Output of a DFT surrogate for real and hypothetical materials (not simulated directly)

Crystal  Space group  Case  Method  Remark  Result
ZnY<sub>14</sub>Sr<sub>7</sub>O<sub>29</sub>  Pnma, #62  Y<sub>i</sub>  ML-r2SCAN with HSE06 band edges  further charges may be stable  donor level (+1/0) below E<sub>c</sub> 0.54 eV
Sb<sub>12</sub>O<sub>13</sub>  P1, #1  -  ML-r2SCAN+U  -  predicted dE_g/d ln V 3.57 eV
NiRhMoO6  P4_2nm  -  ML-r2SCAN+U  -  widest gap in the phonon density of states 44 1/cm
Ag<sub>4</sub>Tl<sub>2</sub>Ce<sub>3</sub>As<sub>3</sub>Se<sub>12</sub>  P1, #1  -  ML-r2SCAN+rVV10 shifted to the HSE06 gap  -  ideal solar conversion efficiency of a 0.5 micron thick PV cell without phonon-assisted absorption 19.2 %
HfS<sub>2</sub> (hafnium disulfide)  P-3m1, #164  H<sub>i</sub>, at the allowed chemical potentials that minimize its formation energy  ML-r2SCAN+rVV10 with HSE06 band edges  further charges may be stable  formation energy (charge +1, Fermi level at VBM) 0.12 eV
Zn<sub>3</sub>MgKAs<sub>2</sub>P  Pmm2, #25  -  ML-r2SCAN+SOC  -  spin splitting Δ<sub>CB</sub> 0.0 meV
SnHgAg<sub>2</sub>SeS<sub>3</sub>  Cm, #8  -  ML-r2SCAN  -  wavenumber of the most intense infrared band 301 1/cm
Zn<sub>4</sub>Ca<sub>3</sub>Si<sub>4</sub>  Immm, #71  -  ML-r2SCAN  probably metallic, and in good metals electrons carry most of the heat  theoretical minimum κ<sub>L</sub> 1.01 W/(m·K)